Estimated by a model fitted to DFT

Compound  Symmetry  System  Functional  Remark  Result
4H-silicon carbide  -  Cu(Si)–Hf(C)  estimated hybrid DFT (HSE06)  shallow levels aren't counted  (+2/+1) CTL above the VBM 0.33 eV
θ-alumina  -  Be(Al)–V(O)  estimated hybrid DFT (HSE06)  shallow levels aren't counted  (+1/−1) CTL above the VBM 4.32 eV
c-silicon  -  Clᵢ–Cuᵢ  estimated hybrid DFT (HSE06)  -  pair binding energy for Clᵢ• + Cuᵢ× -> (Clᵢ–Cuᵢ)• (positive means attraction) 0.51 eV
2H-MoS2  P63/mmc  Ta on Mo's site next to interstitial Ni  ML-hybrid DFT (HSE06)  -  pair binding energy for Ta(Mo)′ + Niᵢ× -> (Ta(Mo)–Niᵢ)′ (positive means attraction) 0.1 eV
monoclinic hafnium oxide  P2₁/c  Ni(Hf)–Sc(Hf)  ML-hybrid DFT (HSE06)  -  pair binding energy for Fermi level at the conduction band minimum (positive means attraction) -0.46 eV
zinc blende gallium phosphide  F4̄3m  Cuᵢ–Feᵢ  ML-hybrid DFT (HSE06)  -  pair binding energy for neutral pair from neutral constituents (positive means attraction) 0.47 eV
cubic diamond (carbon)  -  Co(C)–Cᵢ  ML-estimated hybrid DFT (HSE06)  shallow levels aren't counted  (+1/0) CTL above the VBM 1.49 eV
wurtzite AlN  P63mc  Te on N's site next to interstitial N  estimated hybrid DFT (HSE06)  shallow levels aren't counted  (+4/+3) CTL above the VBM 0.23 eV
hexagonal La2O3  P-3m1  Fe on La's site next to interstitial Ni  estimated hybrid DFT (HSE06)  -  pair binding energy for Fe(La)• + Niᵢ••• -> (Fe(La)–Niᵢ)•••• (positive means attraction) 0.27 eV
HZO  Pc  Al(Zr)–Ca(Zr), alloy with ordered site occupancy  ML-hybrid DFT (HSE06)  shallow levels aren't counted  (+1/0) CTL above the VBM 0.72 eV
zincite (zinc oxide)  -  Ga(Zn)–Coᵢ  estimated hybrid DFT (HSE06)  -  pair binding energy for Ga(Zn)• + Coᵢ•• -> (Ga(Zn)–Coᵢ)••• (positive means attraction) -1.17 eV
α-quartz silica  -  V(O)–Naᵢ  ML-predicted hybrid DFT (HSE06)  shallow levels aren't counted  (0/−1) CTL above the VBM 6.55 eV
zinc blende gallium arsenide  F4̄3m  Ca(Ga)–Se(As)  surrogate hybrid DFT (HSE06)  -  pair binding energy for Ca(Ga)′ + Se(As)• -> (Ca(Ga)–Se(As))× (positive means attraction) 0.66 eV
α-gallium nitride  -  W(Ga)–Hᵢ  ML-predicted hybrid DFT (HSE06)  -  pair binding energy for W(Ga)• + Hᵢ′ -> (W(Ga)–Hᵢ)× (positive means attraction) 1.39 eV
cubic scandium oxide  -  Mg(Sc)–Mn(Sc)  ML-hybrid DFT (HSE06)  shallow levels aren't counted  (−2/−3) CTL above the VBM 4.94 eV
c-boron nitride  -  Ga(B)–Se(N)  ML-estimated hybrid DFT (HSE06)  -  pair binding energy for Ga(B)× + Se(N)′ -> (Ga(B)–Se(N))′ (positive means attraction) 1.36 eV
fluorite calcium fluoride  -  I(F)–Crᵢ  ML-predicted hybrid DFT (HSE06)  -  pair binding energy for neutral pair from neutral constituents (positive means attraction) 0.63 eV
HfSiO4  I41/amd  vacancy of O next to a vacancy of O  ML-predicted hybrid DFT (HSE06)  shallow levels aren't counted  (+2/0) CTL above the VBM 3.53 eV
zinc-blende CdTe  F-43m  Y on Cd's site next to a vacancy of Cd  ML-predicted hybrid DFT (HSE06)  -  pair binding energy for Fermi level at the valence band maximum (positive means attraction) 0.28 eV
zinc blende indium phosphide  F4̄3m  Ga(In)–Li(In)  ML-estimated hybrid DFT (HSE06)  -  pair binding energy for Fermi level at the conduction band minimum (positive means attraction) -0.03 eV
tungstenite (tungsten disulfide)  P6₃/mmc  Ga(W)–Nᵢ  surrogate hybrid DFT (HSE06)  shallow levels aren't counted  (−1/−2) CTL above the VBM 0.53 eV
β-gallium oxide  C2/m  As(Ga)–Crᵢ  estimated hybrid DFT (HSE06)  shallow levels aren't counted  (+5/+4) CTL above the VBM 0.85 eV
zircon-type ZrSiO₄  I4₁/amd  beryllium interstitial migration, charge state +2  surrogate hybrid DFT (HSE06)  -  migration barrier 0.39 eV
monoclinic zirconia  -  V(Zr)–V(Zr)  ML-estimated hybrid DFT (HSE06)  -  pair binding energy for V(Zr)′ + V(Zr)× -> (V(Zr)–V(Zr))′ (positive means attraction) 1.31 eV
rhombohedral yttrium oxyfluoride  R3̄m  V(Y)-mediated Be(Y) diffusion, charge state -4  ML-DFT (r2SCAN)  -  migration barrier 2.52 eV
rutile (titanium dioxide)  -  Ag(Ti)–Li(Ti)  ML-predicted hybrid DFT (HSE06)  shallow levels aren't counted  (−2/−4) CTL above the VBM 1.04 eV
bixbyite In2O3  Ia-3  Y on In's site next to interstitial N  ML-predicted hybrid DFT (HSE06)  shallow levels aren't counted  (+1/0) CTL above the VBM 1.99 eV
wurtzite beryllium oxide  P6₃mc  B(Be)–Niᵢ  surrogate hybrid DFT (HSE06)  shallow levels aren't counted  (+1/−1) CTL above the VBM 6.86 eV
BAs  F-43m  I migration by the interstitial mechanism, zinc-blende, charge +3  surrogate hybrid DFT (HSE06)  -  migration barrier 2.67 eV
zinc blende SiGe  -  Sn(Ge)–Naᵢ, alloy with ordered site occupancy  ML-hybrid DFT (HSE06)  -  pair binding energy for Sn(Ge)× + Naᵢ• -> (Sn(Ge)–Naᵢ)• (positive means attraction) 0.11 eV